Crystal; Functional; Remark; Result
AlGaAs (Al fraction 0.375)/In0.5Al0.4375Ga0.0625As0.875Sb0.125, coherently strained to (001)-oriented GaAs; ML-HSE06 + spin-orbit coupling; this method failed a lab check; valence band offset Ev(Al0.375Ga0.625As) − Ev(In0.5Al0.4375Ga0.0625As0.875Sb0.125) -0.38 eV
InAlAs (In fraction 0.25)/InGaP (In fraction 0.9375), coherently strained to (001)-oriented InP; ML-HSE06 + spin-orbit coupling; this method failed a lab check; valence band offset Ev(In0.25Al0.75As) − Ev(In0.9375Ga0.0625P) 0.12 eV
In0.1875Ga0.8125As0.75P0.25/AlAs0.625P0.0625Sb0.3125, coherently strained to (001)-oriented GaAs; ML-HSE06 + spin-orbit coupling; this method failed a lab check; valence band offset Ev(In0.1875Ga0.8125As0.75P0.25) − Ev(AlAs0.625P0.0625Sb0.3125) -0.10 eV
In0.25Ga0.75As0.1875Sb0.8125/Al0.625Ga0.375As0.5625Sb0.4375, coherently strained to (001)-oriented GaSb; ML-HSE06 + spin-orbit coupling; this method failed a lab check; valence band offset Ev(In0.25Ga0.75As0.1875Sb0.8125) − Ev(Al0.625Ga0.375As0.5625Sb0.4375) 0.36 eV
Si/SiGe (Ge fraction 0.84375), coherently strained to (001)-oriented Si0.21875Ge0.78125; ML-HSE06 + spin-orbit coupling; this method failed a lab check; valence band offset Ev(Si) − Ev(Si0.15625Ge0.84375) -0.47 eV
GaAsP (P fraction 0.125)/AlAsP (P fraction 0.4375), coherently strained to (001)-oriented GaAs; ML-HSE06 + spin-orbit coupling; this method failed a lab check; valence band offset Ev(GaAs0.875P0.125) − Ev(AlAs0.5625P0.4375) 0.70 eV
GeSn (Sn fraction 0.03125)/Ge, coherently strained to (110)-oriented Ge; ML-HSE06 + spin-orbit coupling; this method failed a lab check; valence band offset Ev(Ge0.96875Sn0.03125) − Ev(Ge) 0.08 eV
In0.1875Ga0.8125As0.375P0.625/AlGaAs (Al fraction 0.75), coherently strained to (001)-oriented GaAs; ML-HSE06 + spin-orbit coupling; this method failed a lab check; valence band offset Ev(In0.1875Ga0.8125As0.375P0.625) − Ev(Al0.75Ga0.25As) 0.19 eV